We used a machine-learned model to estimate what the named method would give for every value below; these are not calculations or measurements. Some random noise has been added.

This section concerns Cu(111) bonded to NaTaO3(010) (orthorhombic perovskite type) with 1.1e15 atoms/cm² of H in between (remark: this method failed a lab check: a work of adhesion's change between two substrates), whose relaxed separation energy per unit area in surrogate r2SCAN+rVV10 is 0.3 J m-2.
Property: separation energy per unit area (after relaxation, impurity kept on the side that minimizes the energy); system: the Rh(001)-on-La2SiO5(-101) (X1 oxyorthosilicate type) interface carrying a sheet density of 1.1e15 Cl atoms per cm² (remark: not checked against measurements); surrogate r²SCAN value: 0.64 J m-2.
With surrogate r²SCAN, the relaxed separation energy per unit area for La(111) deposited over B at 8.2 atoms per nm² on HfC(001) (rock salt type) (remark: not checked against measurements) is 2.4 J m-2.
Density functional theory with surrogate r2SCAN+rVV10 puts the relaxed work of separation (cost per unit area of detaching the film, with the impurity on the more favourable face) for Mg(0001) bonded to Sc2O3(110) (bixbyite type) with 1.2e15 O atoms per square centimetre in between (remark: this method failed a lab check: a work of adhesion's change between two substrates) at 1.61 J m-2.
For Ca(111)/TaN-terminated Ta2N(-12-11) (ε-Fe2N type) with a sheet density of 9.8e14 N atoms per cm² between film and substrate (remark: this method has passed no lab check, and failed one on pairs that react), the surrogate r2SCAN+rVV10 relaxed film-substrate work of separation is 2.74 J m-2.
The relaxed work of separation (impurity left on the energetically preferred surface) for the Au(001)/VB(111) (CrB type) interface with Mn impurities at 5.7e14 cm⁻² (remark: this method has passed no lab check, and failed one on pairs that react), according to surrogate r2SCAN+rVV10, is about 3.8 J m-2.
